Ir(111) coating on YOF(0001) (rhombohedral oxyfluoride type) by ML-r2SCAN+rVV10 with HSE06 band edges → electron barrier 4.00 eV